Estimated by a model fitted to DFT

Calculations on a pair made of interstitial F and Te replacing O in quartz (SiO2) (P3_221) with estimated HSE yield a binding energy E_b (energy cost of separating the pair) for Fermi energy at the conduction band edge of 0.64 eV.
With surrogate HSE, we obtain for a pair made of interstitial O and interstitial Be in fluorite CaF2 a binding energy E_b (energy cost of separating the pair) for Be_i^•• + O_i^× → (Be_i-O_i)^•• of 0.36 eV.
Calculations on a pair made of P replacing Si and In replacing Si in 4H-SiC with surrogate HSE yield a binding energy E_b (energy cost of separating the pair) for In_Si^× + P_Si^• → (In_Si-P_Si)^• of 0.16 eV.
With ML-estimated HSE, we obtain for Fe on Al's site next to Ta on Al's site in wurtzite AlN (P63mc) a binding energy E_b (energy cost of separating the pair) for neutral defects of 2.07 eV.
With surrogate HSE, we obtain for a pair made of W replacing Zr and La replacing Zr in monoclinic ZrO2 (P2_1/c) a binding energy E_b (energy cost of separating the pair) for La_Zr^× + W_Zr^•• → (La_Zr-W_Zr)^•• of 0.37 eV.
Calculations on a pair made of interstitial vanadium and Li replacing Mg in rock-salt MgO with estimated HSE yield a binding energy E_b (energy cost of separating the pair) for Li_Mg′ + vanadium_i^× → (Li_Mg-vanadium_i)′ of 0.36 eV.
With ML-predicted HSE, we obtain for Re on Ga's site next to interstitial P in zinc-blende GaP (F-43m) a binding energy E_b (energy cost of separating the pair) for Re_Ga^• + P_i^• → (Re_Ga-P_i)^•• of 0.57 eV.
Calculations on a pair made of W replacing Ga and Cl replacing O in β-Ga2O3 (C2/m) with ML-HSE yield a binding energy E_b (energy cost of separating the pair) for Cl_O^• + W_Ga^• → (Cl_O-W_Ga)^•• of -0.58 eV.
With ML-estimated HSE, we obtain for a pair made of interstitial Na and As replacing N in wurtzite GaN a binding energy E_b (energy cost of separating the pair) for neutral defects of 0.26 eV.
Calculations on a pair made of interstitial Mn and N at a substitutional site in C (Fd-3m) with surrogate HSE yield a binding energy E_b (energy cost of separating the pair) for neutral defects of 3.78 eV.
Calculations on a pair made of interstitial Na and Se replacing O in monoclinic HfO2 with estimated HSE yield a binding energy E_b (energy cost of separating the pair) for Se_O^× + Na_i′ → (Se_O-Na_i)′ of 0.55 eV.
Calculations on Ge on Cd's site next to Na on Cd's site in zinc-blende CdTe (F-43m) with ML-estimated HSE yield a binding energy E_b (energy cost of separating the pair) for neutral defects of 1.01 eV.
With ML-estimated HSE, we obtain for a pair made of interstitial H and As replacing La in hexagonal La2O3 a binding energy E_b (energy cost of separating the pair) for As_La′′ + H_i′ → (As_La-H_i)′′′ of 0.8 eV.
With ML-predicted HSE, we obtain for a pair made of interstitial O and interstitial Co in Ge-I a binding energy E_b (energy cost of separating the pair) for Fermi energy at mid-gap of 0.35 eV.
Calculations on a pair made of interstitial Cl and Ga replacing P in zinc-blende InP (F-43m) with estimated HSE yield a binding energy E_b (energy cost of separating the pair) for neutral defects of 1.12 eV.
With estimated HSE, we obtain for a pair made of interstitial Cu and an O-on-Sc antisite defect in cubic Sc2O3 a binding energy E_b (energy cost of separating the pair) for O_Sc′′ + Cu_i^• → (O_Sc-Cu_i)′ of 2.33 eV.
Calculations on a pair made of interstitial Na and Ca replacing In in bixbyite In2O3 with surrogate HSE yield a binding energy E_b (energy cost of separating the pair) for neutral defects of 2.55 eV.
With ML-predicted HSE, we obtain for a pair made of Ge replacing Zn and Al replacing In in Ga1 In1 O4 Zn1 (P2/m) (atomically ordered alloy) a binding energy E_b (energy cost of separating the pair) for Al_In^× + Ge_Zn^•• → (Al_In-Ge_Zn)^•• of 0.01 eV.
With ML-estimated HSE, we obtain for a pair made of interstitial H and Sn replacing Al in zinc-blende AlAs (F-43m) a binding energy E_b (energy cost of separating the pair) for Sn_Al^• + H_i^• → (Sn_Al-H_i)^•• of -0.38 eV.
Calculations on a pair made of interstitial O and Si replacing Sb in zinc-blende GaSb with ML-HSE yield a binding energy E_b (energy cost of separating the pair) for Fermi energy at mid-gap of 0.48 eV.
With ML-estimated HSE, we obtain for a pair made of Zn replacing Mo and N replacing S in 2H-MoS2 a binding energy E_b (energy cost of separating the pair) for N_S^× + Zn_Mo^× → (N_S-Zn_Mo)^× of 0.32 eV.
Calculations on a pair made of interstitial Ni and interstitial K in c-Si with surrogate HSE yield a binding energy E_b (energy cost of separating the pair) for K_i^• + Ni_i^× → (K_i-Ni_i)^• of 0.04 eV.
Calculations on a pair made of interstitial Be and Cl replacing O in alpha-Al2O3 (R-3c) with ML-HSE yield a binding energy E_b (energy cost of separating the pair) for neutral defects of 0.65 eV.
With surrogate HSE, we obtain for a pair made of an O self-interstitial and N replacing O in O4 Si1 Zr1 (I4_1/amd) a binding energy E_b (energy cost of separating the pair) for N_O^× + O_i^× → (N_O-O_i)^× of 1.18 eV.
With surrogate HSE, we obtain for Nb on Zn's site next to interstitial Na in ZnTe (F-43m) a binding energy E_b (energy cost of separating the pair) for Nb_Zn^× + Na_i^• → (Nb_Zn-Na_i)^• of 0.19 eV.
With estimated HSE, we obtain for Zn on Be's site next to interstitial F in wurtzite BeO (P63mc) a binding energy E_b (energy cost of separating the pair) for Zn_Be^× + F_i′ → (Zn_Be-F_i)′ of 0.49 eV.
With ML-predicted HSE, we obtain for a pair made of S replacing O and Ga replacing Hf in ordered Hf0.5Zr0.5O2 (Pc) (atomically ordered alloy) a binding energy E_b (energy cost of separating the pair) for Ga_Hf′ + S_O^•• → (Ga_Hf-S_O)^• of 1.66 eV.
Calculations on Ga on Si's site next to Mg on Hf's site in HfSiO4 (I41/amd) with surrogate HSE yield a binding energy E_b (energy cost of separating the pair) for Ga_Si^× + Mg_Hf^• → (Ga_Si-Mg_Hf)^• of 0.73 eV.
With estimated HSE, we obtain for a pair made of interstitial O and Cd replacing B in c-BN a binding energy E_b (energy cost of separating the pair) for Cd_B^× + O_i^× → (Cd_B-O_i)^× of 0.65 eV.
With ML-estimated HSE, we obtain for I on O's site next to N on O's site in ceria (CeO2) (Fm-3m) a binding energy E_b (energy cost of separating the pair) for I_O^• + N_O^• → (I_O-N_O)^•• of 0.98 eV.
Calculations on Ca on Ge's site next to Ti on Ge's site in rutile GeO2 (P42/mnm) with ML-HSE yield a binding energy E_b (energy cost of separating the pair) for neutral defects of 0.33 eV.
Calculations on a pair made of interstitial Fe and Cu replacing Ga in zinc-blende GaAs with surrogate HSE yield a binding energy E_b (energy cost of separating the pair) for Cu_Ga′ + Fe_i^• → (Cu_Ga-Fe_i)^× of 0.8 eV.